ML-HSE06 with spin–orbit coupling predicts that a Zn0.125Cd0.1875Mg0.6875Te/CdSe0.3125Te0.6875 heterostructure, (001) orientation, at the in-plane lattice constant of InAs0.125Sb0.875 (remark: this method failed a lab check) has a conduction-band offset (CdSe0.3125Te0.6875 minus Zn0.125Cd0.1875Mg0.6875Te) of -1.01 eV.